Surrogate-model predictions

According to ML-predicted HSE06 hybrid DFT, the scandium-tantalum pair (Sc_Hf–Ta_Hf) in baddeleyite-type HfO2 has an E_bind (neutral defects, isolated defects minus complex) of 4.29 eV.